Surrogate-model predictions

compound; functional; remark; work of separation [J/m²]
monoclinic CuAl(11-2)/monoclinic MoTe2(001) junction; ML-estimated r2SCAN+rVV10; -; 0.81
B2 NdZn(100)/orthorhombic SrHfO3(010) junction; ML-estimated r2SCAN+rVV10; this method failed a lab check: work of separation; 1.73
β-DyH2(110)/monoclinic BaBiO3(111) junction; ML-estimated r2SCAN+rVV10; this method failed a lab check: work of separation; 3.12
I4/m Ti5Te4(110) on P42/mnm MoO2(100); ML-estimated r2SCAN+rVV10; -; 1.12
P42/mnm Bi2MgO6(101) on Pnma LaCrO3(110); ML-estimated r2SCAN+rVV10; -; 2.24
inverse perovskite Ti3AlN(100)/hexagonal NdGa2(10-12) junction; ML-estimated r2SCAN+rVV10; -; 2.67
monoclinic As2Te3(100)/tetragonal Ba2CaWO6(101) junction; ML-estimated r2SCAN+rVV10; -; 0.45
I4/mmm ZrH2(101) on Pm-3n Nb3Ge(110); ML-estimated r2SCAN+rVV10; -; 2.8
rutile-type IrO2(100)/cubic SrS(100) junction; ML-estimated r2SCAN+rVV10; this method failed a lab check: work of separation; 0.99
hexagonal Ti2InN(0001)/trigonal Ti3O(10-11) junction; ML-estimated r2SCAN+rVV10; -; 3.86
body-centered cubic Ta(110)/tetragonal Dy2O2Te(101) junction; ML-estimated r2SCAN+rVV10; this method failed a lab check: work of separation; 1.95
orthorhombic IrSi(101)/cubic PbSe(110) junction; ML-estimated r2SCAN+rVV10; this method failed a lab check: work of separation; 1.07
RuAl(110) on a NiGe(111) substrate; ML-estimated r2SCAN+rVV10; this method has passed no lab check, and failed one on pairs that react; 3.7
Cmcm Zr3AlN(001) on P63/mcm Zr5Si3(10-10); ML-estimated r2SCAN+rVV10; -; 3.07
hexagonal Mg(0001)/cubic Laves phase MgCu2(110) junction; ML-estimated r2SCAN+rVV10; -; 2.12
D8m W5Si3(101)/wurtzite-derived Mg2PN3(100) junction; ML-estimated r2SCAN+rVV10; this method failed a lab check: work of separation; 2.03
anti-Ruddlesden-Popper Na4OI2(001)/rhombohedral BaNiF6(10-10) junction; ML-estimated r2SCAN+rVV10; -; 0.46
tetragonal FePt(100)/tetragonal NbAs(001) junction; ML-estimated r2SCAN+rVV10; -; 4.48
rhombohedral TlBiS2(0001)/orthorhombic Sr2PdO3(001) junction; ML-estimated r2SCAN+rVV10; -; 0.31
hexagonal ZrB2(10-11)/CsCl-type PrMg(110) junction; ML-estimated r2SCAN+rVV10; -; 2.43
D019 Ti3Al(0001)/trigonal MgBe2N2(0001) junction; ML-estimated r2SCAN+rVV10; this method failed a lab check: work of separation; 2.4
tetragonal InBi(001)/face-centered cubic Al(100) junction; ML-estimated r2SCAN+rVV10; -; 0.78
L12 ThRh3(111)/cubic CoSi2(111) junction; ML-estimated r2SCAN+rVV10; -; 3.73
Pm-3m TiIr3(110) on P42/mnm SnO2(100); ML-estimated r2SCAN+rVV10; this method failed a lab check: work of separation; 2.62